# Approximate values from a learned model

1. cubic copper(I) phosphide (I-43d): ML-DFT (r2SCAN) crystallographic density D_x 7.27 g/cc